formula	space group	functional	remark	r²SCAN energy gap without spin-orbit interaction [eV]
CsAl3	I-4m2, #119	ML-r²SCAN	-	0.3
RbNaMg2Sb2	P4mm, #99	ML-r²SCAN	-	1.4
CeTeSe4	C2/m, #12	ML-r²SCAN	-	0.5
Tb4Tm2Hf6O21	I4mm, #107	ML-r²SCAN	4f levels left out	4.5
C10H10I2Cu2N2	P-1, #2	ML-r²SCAN	-	1.6
K3TlTe2S6	P-1, #2	ML-r²SCAN	-	1.6
Ca2HfF8	P2_1/c, #14	ML-r²SCAN	-	7.7
LaTlSi2Bi2Se4O18	P-1, #2	ML-r²SCAN	-	3.8